# Surrogate-model predictions for known or invented materials (not first-principles results)

Compound; Space group; Method; Estimated band gap [eV]
Mg2Ge5N8; P2_1/m; ML-r²SCANh; 3.2
CuNbNpO6; R3; ML-HSE; 2.8